Task: estimate the ML-r2SCAN result for a (0001)-oriented surface of Li7O2 [#166].
Answer: surface energy 0.41 J/m2